This thesis concerns Ce₃C₂, which has an ML-estimated enthalpy of formation of -0.31 eV per atom.
This thesis concerns TlBr₃, which has an ML-estimated enthalpy of formation of -0.57 eV per atom.
This thesis concerns GaTeF₉, which has an ML-estimated enthalpy of formation of -2.44 eV per atom.
This thesis concerns columbite Ta₂CdO₆, which has an ML-estimated enthalpy of formation of -2.67 eV per atom.
This thesis concerns KTl2, which has an ML-estimated enthalpy of formation of -0.25 eV per atom.
This thesis concerns AgH₄CNO₃, which has an ML-estimated enthalpy of formation of -0.75 eV per atom.
This thesis concerns LaRu₁₃, which has an ML-estimated enthalpy of formation of -0.04 eV per atom.
This thesis concerns NiPPd₅, which has an ML-estimated enthalpy of formation of -0.30 eV per atom.
This thesis concerns PrB, which has an ML-estimated enthalpy of formation of -0.40 eV per atom.